Surrogate-model predictions

Calculations on Bi on Si's site next to interstitial Cu in 3C-SiC (space group F-43m) with ML-DFT-HSE06 yield a binding energy (positive if they attract) (Fermi level at mid-gap) of -0.41 eV. With ML-estimated DFT-HSE06, we obtain for a defect pair of Sr replacing Hf and S replacing O in zircon-type hafnium silicate a binding energy (positive if they attract) (between neutral defects) of 3.21 eV. With ML-estimated DFT-HSE06, we obtain for Li on Al's site next to interstitial Be in wurtzite AlN (space group P63mc) (remark: shallow levels aren't counted) a transition level above valence band (+1/0) of 0.72 eV. With ML-DFT-HSE06, we obtain for a defect pair of a Na interstitial defect and As replacing Si in alpha-quartz silica a binding energy (positive if they attract) (As_Si(-1) + Na_i(-1) → As_Si–Na_i(-2)) of 0.82 eV. Calculations on a defect pair of a H interstitial defect and Ba replacing Si in beta-silicon nitride with estimated DFT-HSE06 yield a binding energy (positive if they attract) (Ba_Si(0) + H_i(+1) → Ba_Si–H_i(+1)) of 1.49 eV. With ML-predicted DFT-HSE06, we obtain for a defect pair of N replacing O and Lu replacing Hf in monoclinic hafnium oxide (space group P2_1/c, monoclinic) a binding energy (positive if they attract) (Lu_Hf(-1) + N_O(-1) → Lu_Hf–N_O(-2)) of -0.42 eV. With surrogate DFT-HSE06, we obtain for a defect pair of W replacing Zr and Se replacing O in monoclinic zirconia (space group P2_1/c, monoclinic) (remark: shallow levels aren't counted) a transition level above valence band (-2/-3) of 5.21 eV. With ML-DFT-HSE06, we obtain for a defect pair of a native O interstitial and Fe replacing In in c-indium oxide a binding energy (positive if they attract) (Fe_In(-1) + O_i(0) → Fe_In–O_i(-1)) of 0.49 eV. With ML-DFT-HSE06, we obtain for a defect pair of a Cu interstitial defect and Cl replacing N in hexagonal gallium nitride a binding energy (positive if they attract) (between neutral defects) of 1.25 eV. Calculations on a defect pair of a Co interstitial defect and P replacing B in c-boron nitride with surrogate DFT-HSE06 yield a binding energy (positive if they attract) (P_B(+2) + Co_i(+1) → P_B–Co_i(+3)) of -1.68 eV. With ML-estimated DFT-HSE06, we obtain for a defect pair of S replacing O and Fe replacing Ti in antiferrodistortive strontium titanate a binding energy (positive if they attract) (Fe_Ti(+1) + S_O(+6) → Fe_Ti–S_O(+7)) of 0.18 eV. With estimated DFT-HSE06, we obtain for a defect pair of a Zr vacancy and W replacing Hf in monoclinic ordered Hf0.5Zr0.5O2 (space group Pc, monoclinic) (an ordered alloy) a binding energy (positive if they attract) (W_Hf(+2) + v_Zr(-1) → W_Hf–v_Zr(+1)) of 0.79 eV. Calculations on a defect pair of Nb replacing In and N replacing P in cubic indium phosphide (space group F-43m, cubic) with ML-estimated DFT-HSE06 (remark: shallow levels aren't counted) yield a transition level below conduction band (+2/+1) of 0.82 eV. With surrogate DFT-r2SCAN, we obtain for vacancy-mediated Sn diffusion on the Si sublattice in fluorite-type nickel disilicide (space group Fm-3m, cubic) a migration barrier of 1.75 eV. With ML-estimated DFT-HSE06, we obtain for a defect pair of a Cr interstitial defect and a monovacancy in diamond (carbon) a binding energy (positive if they attract) (v_C(0) + Cr_i(+1) → v_C–Cr_i(+1)) of 7.03 eV. With ML-predicted DFT-HSE06, we obtain for a defect pair of Sn replacing Al and Si replacing Al in α-alumina a binding energy (positive if they attract) (between neutral defects) of 2.65 eV. Calculations on a defect pair of Sn at a substitutional site and Mo at a substitutional site in diamond-cubic germanium with surrogate DFT-HSE06 (remark: shallow levels aren't counted) yield a transition level above valence band (+1/0) of 0.53 eV. Calculations on Nb hopping between interstitial positions in zinc-blende boron arsenide (space group F-43m, cubic) (1+ charge state) with ML-DFT-r2SCAN yield a migration barrier of 2.81 eV. Calculations on a defect pair of a Li interstitial defect and Mn replacing Sc in bixbyite scandium oxide with ML-predicted DFT-HSE06 (remark: shallow levels aren't counted) yield a transition level above valence band (0/-1) of 4.2 eV. With surrogate DFT-HSE06, we obtain for a defect pair of Sc replacing Ga and C replacing O in beta-gallium oxide (remark: shallow levels aren't counted) a transition level above valence band (-1/-2) of 3.91 eV. With surrogate DFT-HSE06, we obtain for a defect pair of a Fe interstitial defect and Si replacing Ga in zinc-blende gallium antimonide (space group F-43m, cubic) a binding energy (positive if they attract) (Si_Ga(+1) + Fe_i(+1) → Si_Ga–Fe_i(+2)) of -0.2 eV. With estimated DFT-HSE06, we obtain for a defect pair of W replacing Cd and C replacing Cd in sphalerite-type cadmium telluride a binding energy (positive if they attract) (C_Cd(+2) + W_Cd(+1) → C_Cd–W_Cd(+3)) of -0.16 eV. With surrogate DFT-r2SCAN, we obtain for N hopping between interstitial positions in bcc niobium (space group Im-3m, cubic) a migration barrier of 1.39 eV. Calculations on a defect pair of Mg replacing Ge and C replacing O in rutile germanium dioxide with ML-DFT-HSE06 yield a binding energy (positive if they attract) (C_O(+4) + Mg_Ge(-2) → C_O–Mg_Ge(+2)) of 4.13 eV.